Likewise, MgAgBi possesses an ML-estimated lattice component of the thermal conductivity of 1.94 W/(m K). Likewise, Zr₂As₂Pt possesses an ML-estimated lattice component of the thermal conductivity of 5.1 W/(m K). Likewise, OsAs3 possesses an ML-estimated lattice component of the thermal conductivity of 6.4 W/(m K).